Surrogate-model predictions

cubic BAs, tungsten–vacancy complex ($\mathrm{W_{B}}$–$\mathrm{Va_{B}}$) by ML-predicted HSE06 hybrid DFT (remark: shallow levels aren't counted) → transition level below conduction band (-1/-2) 0.08 eV